Machine-learning estimates for materials that may not exist (not calculations).

ML-HSE06 gives amorphous strontium tin aluminum oxide (Sn/(Sr+Sn+Al) = 0.39, Al/(Sr+Sn+Al) = 0.18) (remark: a learned potential made the glass) an estimated gap with tail states of 4.08 eV. ML-r²SCAN on a learned potential's paths predicts that Cu migration by the interstitial mechanism in NbCu7 [Fm-3m] (path: the easiest) has a migration barrier of 0.12 eV. ML-r²SCAN with HSE06 band edges gives Bi on Se's site in Cu2HfTe2Se [C2/m] (in the growth that favours it most) (remark: further charges may be stable) a formation energy with Fermi level in mid gap of 1.04 eV. ML-HSE06 gives rubidium bismuth gadolinium oxide (Rb2BiGdO6) [P21/c] an estimated band gap of 2.39 eV. ML-r2SCAN predicts that the (10-12) surface plane of Na-Sc-Ca compound Na3ScCa3 [P-6m2] has a surface energy of 0.40 J/m2. ML-r2SCAN predicts that the (001) surface of Ti4VC4 [I4/m] has a work function of 3.97 eV. ML-RPBE gives the (0001) surface of Zr2Ti3Cu2 [R3m] an adsorption energy of H by RPBE of -0.90 eV. ML-r²SCAN+rVV10 predicts that barium titanium sulfide (Ba2Ti3S8) [C2/m] has an estimated band gap of 0.97 eV. ML-r2SCAN gives K2Ge(OH)6 [R-3] a mean electron effective mass of 0.47 m_e. ML-RPBE gives the (301) surface plane of barium ruthenium oxide (Ba3Ru4O12) [Im-3] an adsorption energy of O by RPBE of 1.11 eV. ML-HSE06 gives CdTe [P42/mnm] an electronic permittivity of 6.61. ML-r²SCAN with HSE06 band edges gives 3C-SiC(110) contacted by ErPt2 (remark: this method failed a lab check; 4f levels left out) an electron barrier of 0.73 eV.